Crystal, Symmetry, Case, Functional, Remark, Result
C8H5NO6, No. 15, "H self-interstitial (H_i), in the growth that favours it most", ML-r2SCAN with HSE06 band edges, further charges may be stable, formation energy ΔE_f with the Fermi level at the center of the bandgap 0.96 eV
SrNb8O14, No. 55, "Nb-on-Sr antisite defect (Nb_Sr), in the growth that favours it most", ML-r2SCAN with HSE06 band edges, further charges may be stable, formation energy ΔE_f with the Fermi level at the center of the bandgap 1.97 eV
Ag2ZnGeTe4, No. 82, "Sb atom occupying a Ge lattice site (Sb_Ge), in the growth that favours it most", ML-r2SCAN with HSE06 band edges, further charges may be stable, formation energy ΔE_f with the Fermi level at the center of the bandgap 0.87 eV
SbAsTe3, P31c, "O on Sb's site, in the growth that favours it most", ML-r2SCAN with HSE06 band edges, further charges may be stable, formation energy ΔE_f with the Fermi level at the center of the bandgap 0.95 eV
BaSrTh7O16, P1, "Th on Ba's site, in the growth that favours it most", ML-r2SCAN with HSE06 band edges, further charges may be stable, formation energy ΔE_f with the Fermi level at the center of the bandgap -2.49 eV
TmBe6CrCd2S11, P6322, "Cr vacancy, in the growth that favours it most", ML-r2SCAN with HSE06 band edges, further charges may be stable, formation energy ΔE_f with the Fermi level at the center of the bandgap 2.15 eV
CaLaAsS, No. 160, "N interstitial (N_i), in the growth that favours it most", ML-r2SCAN+rVV10 with HSE06 band edges, further charges may be stable, formation energy ΔE_f with the Fermi level at the center of the bandgap 2.13 eV
Ti3Sn6Ge13O30, No. 176, "Ge monovacancy (V_Ge), in the growth that favours it most", ML-r2SCAN with HSE06 band edges, further charges may be stable, formation energy ΔE_f with the Fermi level at the center of the bandgap 1.62 eV
Ra5Si2N6, No. 19, K atom occupying a Ra lattice site (K_Ra), "an ML model of the study of a defect (r2SCAN, against HSE06's band edges, with one trapped carrier's self-interaction removed)", further charges may be stable, defect formation enthalpy at mid-gap E_F under the growth conditions most favourable to the defect 1.08 eV
HfO2, Pca21, "Zr on Hf's site, in the growth that favours it most", ML-r2SCAN with HSE06 band edges, further charges may be stable, formation energy ΔE_f with the Fermi level at the center of the bandgap 0.29 eV
BaMnZnNiP9, Cmce, interstitial H, "an ML model of the study of a defect (r2SCAN+rVV10, against HSE06's band edges)", further charges may be stable, defect formation enthalpy at mid-gap E_F under the growth conditions most favourable to the defect 1.07 eV
Na6Mg2GeSe3S7, P21, "Ge on Mg's site, in the growth that favours it most", ML-r2SCAN with HSE06 band edges, further charges may be stable, formation energy ΔE_f with the Fermi level at the center of the bandgap 0.54 eV
AsNbO5, No. 119, "O monovacancy (V_O), in the growth that favours it most", ML-r2SCAN with HSE06 band edges, further charges may be stable, formation energy ΔE_f with the Fermi level at the center of the bandgap 0.48 eV
La2Si2O7, No. 12, "F atom occupying an O lattice site (F_O), in the growth that favours it most", ML-r2SCAN with HSE06 band edges, further charges may be stable, formation energy ΔE_f with the Fermi level at the center of the bandgap -0.04 eV
SiSeS, P21/c, interstitial H, "an ML model of the study of a defect (r2SCAN+rVV10, against HSE06's band edges)", further charges may be stable, defect formation enthalpy at mid-gap E_F under the growth conditions most favourable to the defect 1.84 eV
MgSnSb2, No. 122, "Sb monovacancy (V_Sb), in the growth that favours it most", ML-r2SCAN with HSE06 band edges, further charges may be stable, formation energy ΔE_f with the Fermi level at the center of the bandgap 1.68 eV
ReSi3P3, No. 160, "Re monovacancy (V_Re), in the growth that favours it most", ML-r2SCAN+rVV10 with HSE06 band edges, further charges may be stable, formation energy ΔE_f with the Fermi level at the center of the bandgap 2.86 eV
HfCoSb, No. 216, Fe atom occupying a Co lattice site (Fe_Co), "an ML model of the study of a defect (r2SCAN, against HSE06's band edges)", further charges may be stable, defect formation enthalpy at mid-gap E_F under the growth conditions most favourable to the defect 0.29 eV
HgZnTe2, No. 31, "Ag atom occupying a Zn lattice site (Ag_Zn), in the growth that favours it most", ML-r2SCAN+rVV10 with HSE06 band edges, further charges may be stable, formation energy ΔE_f with the Fermi level at the center of the bandgap 0.05 eV
Cu2ZnSiTe3S, No. 8, Sb atom occupying a Te lattice site (Sb_Te), "an ML model of the study of a defect (r2SCAN, against HSE06's band edges)", further charges may be stable, defect formation enthalpy at mid-gap E_F under the growth conditions most favourable to the defect 0.82 eV
RuAl2, Fddd, "Ta on Al's site, in the growth that favours it most", ML-r2SCAN with HSE06 band edges, further charges may be stable, formation energy ΔE_f with the Fermi level at the center of the bandgap 2.06 eV
Y7Ta3O18, No. 2, "Y monovacancy (V_Y), in the growth that favours it most", ML-r2SCAN with HSE06 band edges, further charges may be stable, formation energy ΔE_f with the Fermi level at the center of the bandgap 1.83 eV
Ba2MgIn2P4, C2/m, "Ba vacancy, in the growth that favours it most", ML-r2SCAN with HSE06 band edges, further charges may be stable, formation energy ΔE_f with the Fermi level at the center of the bandgap 1.28 eV
Fe2S3, Cc, "F on S's site, in the growth that favours it most", ML-r2SCAN with HSE06 band edges, further charges may be stable, formation energy ΔE_f with the Fermi level at the center of the bandgap 1.08 eV
NaY2TiO5Cl, No. 129, "Na-on-Ti antisite defect (Na_Ti), in the growth that favours it most", ML-r2SCAN with HSE06 band edges, further charges may be stable, formation energy ΔE_f with the Fermi level at the center of the bandgap 2.41 eV
Sc2Si2O7, No. 227, H interstitial (H_i), "an ML model of the study of a defect (r2SCAN, against HSE06's band edges)", further charges may be stable, defect formation enthalpy at mid-gap E_F under the growth conditions most favourable to the defect 1.81 eV
ZrGe2O6, No. 15, "Nb atom occupying a Zr lattice site (Nb_Zr), in the growth that favours it most", ML-r2SCAN with HSE06 band edges, further charges may be stable, formation energy ΔE_f with the Fermi level at the center of the bandgap 0.16 eV
Hf2BAsO8, No. 5, "O self-interstitial (O_i), in the growth that favours it most", ML-r2SCAN with HSE06 band edges, further charges may be stable, formation energy ΔE_f with the Fermi level at the center of the bandgap 2.90 eV
MgZnSe2, No. 122, "Zn-on-Mg antisite defect (Zn_Mg), in the growth that favours it most", ML-r2SCAN+rVV10 with HSE06 band edges, further charges may be stable, formation energy ΔE_f with the Fermi level at the center of the bandgap -0.03 eV
Y2ZrO5, No. 15, "O monovacancy (V_O), in the growth that favours it most", ML-r2SCAN with HSE06 band edges, further charges may be stable, formation energy ΔE_f with the Fermi level at the center of the bandgap -1.32 eV
K2Pd(SeO4)2, No. 2, vanadium atom occupying a K lattice site, "an ML model of the study of a defect (r2SCAN, against HSE06's band edges)", further charges may be stable, defect formation enthalpy at mid-gap E_F under the growth conditions most favourable to the defect 4.47 eV
Ag3PO4, No. 31, "Li interstitial (Li_i), in the growth that favours it most", ML-r2SCAN with HSE06 band edges, further charges may be stable, formation energy ΔE_f with the Fermi level at the center of the bandgap 0.97 eV